At the ML-r2SCAN level, Cs3Hf2Zr4N9 (#36) shows a K0 of 109 GPa. At the ML-r2SCAN+rVV10 level, MnBi2P2F14 (#20) shows a K0 of 35 GPa. At the ML-r2SCAN+rVV10 level, C12H8BrF3N2O3 (#2) shows a K0 of 14 GPa. According to ML-r2SCAN, CsRu2P2 (#129) has a K0 of 51 GPa.